Rough figures, taken from calculations and perturbed at random

approximate HSE06 run on zinc-blende InP (space group F-43m), Cd on In's site next to Zn on In's site (remark: the host may rearrange around Cd_In–Zn_In(0)) finished: E_bind for EF at the VBM (energy released on pairing) = 0 eV
approximate HSE06 run on monoclinic HfO2, F_O-C_O complex (remark: C_O–F_O(+5) may not be converged) finished: E_bind for (C_O-F_O)⁺⁵ formed from C_O⁺⁴ + F_O⁺¹ (energy released on pairing) = -0.87 eV